## Sc4BiN2 (space group Cmcm)
ML-DFT (r2SCAN) results
predicted electronic band gap: 0.0 eV

## Fr3K3HgF8 (space group P1)
ML-DFT (r2SCAN) results
heat of formation: -2.6 eV/atom

## Pb2UO5 (space group C2/c)
ML-DD-RSH-CAM with spin-orbit coupling results
predicted electronic band gap: 3.7 eV

## B5C2 (space group P21/c), temperature: 300
ML-DFT (r2SCAN) results
average lattice thermal conductivity κL at 300 K without isotope scattering (Boltzmann transport equation, r2SCAN): 130 W/(m·K)

## ZrNCl monolayer/WSi2(110) interface
ML-r2SCAN+rVV10 with HSE06 band edges results
remark: this method failed a lab check
Schottky barrier to the conduction band: 0.1 eV

## Mo3Ge/GaN(0001) interface
ML-r2SCAN with HSE06 band edges results
remark: this method failed a lab check
Schottky barrier to the conduction band: 1.0 eV

## Cd3Ti on an a-Al2O3 substrate, interfacial oxygen 4.5 nm⁻²
ML-DFT (r2SCAN) results
remark: a learned potential made the glass; this method failed a lab check
gate electrode EWF: 4.3 eV

## hexagonal Cd(0001)/cubic PbS(100)
ML-r2SCAN+rVV10 results
remark: this method failed a lab check
separation work: 0.6 J/m²

## Zn2PtO4 (space group Imma)
ML-DFT (r2SCAN) results
ε∞: 5.6

## amorphous Y44S44Ti12 oxide
an ML model of a learned potential results
ρ: 3.9 g/cm3

## Mo5Si3(101) (W5Si3 structure) with a CuZn(110) overlayer
ML-r2SCAN+rVV10 results
remark: this method failed a lab check
ideal work of separation (W_sep): 3.2 J/m²

## bilayer NiC4N2H8O4
ML-r2SCAN+rVV10 results
remark: this method failed a lab check
interfacial work of separation: 0.55 J/m²

## ScTiB4 (space group Pmmm), (102) surface
ML-r2SCAN+rVV10 results
surface energy γ: 3.3 J/m²

## cubic RuSi(100)/cubic Si(100) heterostructure, coincidence cell 2
ML-r2SCAN+rVV10 with HSE06 band edges results
valence-band edge of the film above that of the substrate: 0.2 eV

## SnGeO3 (space group P2/c)
ML-r2SCAN0 results
heat of formation: -1.7 eV/atom

## orthorhombic Ag2O3(010)/cubic PbTe(100) heterostructure
ML-r2SCAN+rVV10 with HSE06 band edges results
valence-band edge of the film above that of the substrate: -1.5 eV